To the reader: each result here is what a machine-learned model estimates the named functional would give, not a calculation or measurement. Some random noise has been added.

In this work, the dopant segregation energy (positive if the dopant prefers the semiconductor interior to every interface site) for one O atom in an interstitial position at the buried interface of ScIr2-covered SiGe(110) (remark: an idealized interface) at the ML-r2SCAN level is -0.8 eV.
As for the Mg(0001)/rock salt-type MgO(001) interface with 8.3e14 atoms/cm² of Zr (remark: this method failed a lab check: a work of adhesion's change between two substrates), the relaxed film-substrate work of separation with ML-r2SCAN+rVV10 comes out at 1.3 J/m2.
The entry for the complex formed when an extra Li atom between lattice sites joins the dopant-decorated vacancy P3V in germanium records the ML-HSE06 attachment energy (one extra neutral interstitial joining a neutral cluster, positive if bound) as 2.5 eV.
For the relaxed film-substrate work of separation of rhombohedral oxyfluoride-type YOF(0001) covered first with 0.38 ML of Mg and then with Ta(110) (remark: not checked against measurements), ML-r2SCAN yields 0.7 J/m².
Going by ML-r2SCAN+rVV10, the relaxed separation work (lower of the values for leaving the impurity on the film or on the substrate) for a film of Sr(001) on SnO(001) (litharge structure) with 7.8e14 atoms/cm² of B at the interface (remark: this method failed a lab check: a work of adhesion's change between two substrates) should be 0.4 J/m².
This section concerns an overlayer of Sn(100) on rock salt-type NbN(001) with an amount of H equivalent to 1.30 ML at the buried interface (remark: this method has passed no lab check, and failed one on pairs that react), whose work of separation in ML-r2SCAN+rVV10 is 0.70 J/m².
As for Ru(0001) on rutile-type RuO2(110) with Cl at 0.40 monolayer coverage between them (remark: this method has passed no lab check, and failed one on pairs that react), the film-substrate work of separation (including relaxation, with the impurity remaining on the surface where it is more stable) with ML-r2SCAN+rVV10 comes out at 0.5 J/m2.
We consider a single F atom replacing S and one F atom in an interstitial position side by side in zinc-blende ZnS (remark: all defects neutral), for which the ML-HSE06 defect-pair binding energy is about 3.8 eV.
